rutile RuO2(110) deposited on monoclinic InGa3N4(010) [wurtzite (11-20)] | ML-r2SCAN+rVV10 (remark: this method failed a lab check) | work of separation: 1.53 J/m²
Mg2Si [Fm-3m, No. 225], silicon-site vacancy (V_{Si}) | ML-HSE (remark: further charges may be stable) | transition level above valence band (+1/0): 0.55 eV
melt-quenched amorphous SnO2-WO3-SiO2 (molar ratio 65:25:10) | ML-r2SCAN+rVV10 (remark: a learned potential made the glass) | density: 6.05 g/cm³
melt-quenched amorphous SiO2-BaO-Na2O (molar ratio 58.7:32.6:8.7) | ML-r²SCAN (remark: a learned potential made the glass) | static dielectric constant: 8.6
CaAgAmF6 [P-31c, No. 163] | ML-r²SCAN | electron effective mass: 30 electron masses
TiAg2Al5 [I4/mmm, No. 139], neutral titanium-site vacancy (V_{Ti}), Ti-rich | ML-r²SCAN | formation energy: 1.90 eV
V4Si5As3 [Pmma] | ML-r²SCAN | bulk modulus: 156 GPa
hexagonal CdSe(11-20)/tetragonal CaHI(001) interface | ML-r2SCAN+rVV10 with HSE06 band edges | valence offset (film less substrate): 0.68 eV
Sr2In3Ga5 [C2] | ML-r²SCAN | estimated band gap: 0.00 eV
Ti8As12Ru7Pt7 [Im-3m, No. 229], (110) face | ML-r²SCAN | surface energy: 1.23 J/m²
VN(110) (rock salt structure)/Ba(110) interface | ML-r2SCAN+rVV10 (remark: this method failed a lab check) | work of separation: 2.19 J/m²
Cu alloyed with H (T = 700 K) | ML-r²SCAN | free energy of segregation to grain boundaries: -0.20 eV
RbMgInBi2 [P2/m, No. 10], (101) face | ML-r2SCAN+rVV10 | surface energy: 0.40 J/m²
MgThP2 [I41/amd] | ML-r²SCAN | electron effective mass: 0.35 electron masses
orthorhombic Zn2SnO4(100) [spinel (110)] deposited on rock-salt TmN(100) | ML-r2SCAN+rVV10 (remark: this method failed a lab check) | work of separation: 1.82 J/m²
BaLaLiO2S [Cmcm, No. 63], lanthanum-site vacancy (V_{La}) | ML-HSE (remark: further charges may be stable) | transition level above valence band (+1/0): 0.91 eV
Be3WN4 [Pmn21, No. 31] | ML-r²SCAN | electronic permittivity by r2SCAN: 5.75
MgIn2Ga3Au8 [P2/c, No. 13], neutral indium-site vacancy (V_{In}), In-rich | ML-r²SCAN | formation energy: 0.95 eV
HgSnGeO5 [C2/c, No. 15], neutral oxygen-site vacancy (V_{O}), O-rich | ML-r²SCAN | formation energy: 2.69 eV
InxAl1−xSb (x = 0.3125)–In0.9375Al0.0625As0.8125Sb0.1875 heterointerface (substrate: InAs(001)) | ML-HSE06 with spin–orbit coupling (remark: this method failed a lab check) | hole barrier from the first layer into the second: 0.29 eV
AgMgF3 [Pm-3m, No. 221], interstitial hydrogen atom (H_{i}), in the growth that favours it most | ML-r2SCAN with HSE06 band edges (remark: further charges may be stable) | formation energy with Fermi level in mid gap: 1.65 eV
amorphous Ge18Sb4Se78 | ML-r2SCAN+D3 (remark: a learned potential made the glass) | formation energy: -0.09 eV/atom
PrMnSi [P4/nmm], (001) surface | ML-RPBE | adsorption energy of O by RPBE: -1.46 eV
GeP2BrF11 [C2, No. 5] | ML-r2SCAN+rVV10 (remark: without LO-TO splitting) | highest zone-center phonon: 969 cm⁻¹
PdSiO4 [C2/m, No. 12], palladium-site vacancy (V_{Pd}) | ML-r2SCAN+rVV10 with HSE06 band edges (remark: further charges may be stable) | transition level above valence band (0/-1): 1.86 eV
KUCl6 [Cc, No. 9] | ML-HSE | estimated band gap: 3.34 eV
NaCa5TcC3N10 [I222, No. 23], (001) face | ML-r²SCAN | ionization energy: 2.85 eV
SrHfO3(001) (orthorhombic perovskite structure)/W(110) interface | ML-r2SCAN+rVV10 with HSE06 band edges | electron barrier: 1.54 eV
Pt5Nb3 [Cmmm], (130) surface | ML-r²SCAN | work function: 4.60 eV
melt-quenched amorphous SiO2-Al2O3-TiO2 (molar ratio 76.2:10.5:13.3) | ML-r2SCAN with HSE06's shift (remark: a learned potential made the glass; this method failed a lab check) | estimated Tauc gap: 4.65 eV
Sn(100) on KTaO3(110) (cubic perovskite structure) | ML-r2SCAN+rVV10 (remark: this method failed a lab check) | work of separation: 0.53 J/m²
Co3SiC [Cmcm, No. 63], (130) face | ML-RPBE | adsorption energy of CO by RPBE: -1.50 eV